Estimates for ideal, clean interfaces

Calculations on caesium chloride-structured RuSi(110) covered by Y(0001) with ML-r²SCAN+rVV10 (remark: this method has passed no lab check, and failed one on pairs that react) yield a work of separation of 3.1 J/m². Calculations on R-3m Pt2Te3(0001) on Im-3m W(111) with ML-r²SCAN+rVV10 yield a work of separation of 2.1 J/m².